Surrogate-model predictions

Q: What does estimated r²SCAN+rVV10 give for NdZn(110) [Pm-3m]/V5Si3(101) [I4/mcm]?
A: The work of separation is 2.98 J/m².

Task: estimate the estimated r²SCAN+rVV10 result for P63/mmc Ti(10-11) on R-3c InBO3(10-14) (remark: this method failed a lab check: work of separation).
Answer: work of separation 3.33 J/m²